Estimates, from a fitted model

Each compound, then its ML-estimated thermal conductivity [W/(m K)]
Ga2Rh | 22
Cd0.06TeZn0.94 | 6.0
ZnGeAsSb | 4.6
NaCaP | 3.5
Na3TlF4 | 1.8
CaSr2Bi2 | 1.2
Ti0.85Zr0.15S2 | 3.9
NdSc4Te6PSe4 | 0.9